Within ML-r2SCAN with HSE06's shift, amorphous Ni84Hf16 oxide (remark: a learned potential made the glass; this method failed a lab check) is found to have an estimated Eg (Tauc) of 4.20 eV.
Within ML-r2SCAN meta-GGA, a dilute Si dopant in magnesium (P6_3/mmc) is found to have a solution energy E_sol (elemental solute reference) of 0.08 eV.
single-layer Sb2Te3 in contact with Bi(01-12) was studied in ML-r2SCAN+rVV10, where its unrelaxed separation energy per unit area equals 0.36 J m-2.
Within ML-r2SCAN meta-GGA, the a-ZrO2–Fe3Mg interface (remark: a learned potential made the glass; this method failed a lab check) is found to have a gate electrode EWF of 3.64 eV.
Within ML-r2SCAN meta-GGA, the a-Al2O3–Tl3Sn interface, interfacial oxygen 4.5 nm⁻² (remark: a learned potential made the glass; this method failed a lab check) is found to have a gate electrode EWF of 4.87 eV.
Within ML-r2SCAN+rVV10 with HSE06 band edges, a Bi(01-12)/triclinic HfZrO4(001) [baddeleyite (001)] stack (remark: this method failed a lab check) is found to have an electron injection barrier of 1.58 eV.
the monazite-type LaPO4(010)/Fe(110) interface was studied in ML-r2SCAN+rVV10 with HSE06 band edges, where its electron injection barrier equals 3.23 eV.
cubic hafnium pyrophosphate (Pa-3) was studied in ML-r2SCAN meta-GGA, where its shear modulus equals 51 GPa.
glassy La22.2Al17.7B4.4O34N21.7 was studied in ML-r2SCAN with HSE06's shift (remark: a learned potential made the glass; this method failed a lab check), where its estimated Eg (Tauc) equals 3.60 eV.
Sn3Co2Fe3Pa4 (P2/c) was studied in ML-r2SCAN meta-GGA, where its orientation-averaged linear expansion coefficient α(300 K) equals 10.6 ppm/°C.
Rh6PtPd5 (Immm) was studied in ML-r2SCAN meta-GGA, where its free-carrier plasma frequency equals 5.82 eV.
IrTa on amorphous SiO2 was studied in ML-r2SCAN meta-GGA (remark: a learned potential made the glass; this method failed a lab check), where its gate electrode EWF equals 4.18 eV.